Learned estimates of DFT results for known or invented materials (not first-principles results)

Crystal  Space group  Theory  Mean longitudinal optical phonon energy [meV]
Ra2CaUO6  P2_1/c  ML-DFT (r2SCAN)  47.5
Rb2Cd(TiO3)2  R-3m  ML-DFT (r2SCAN)  60.2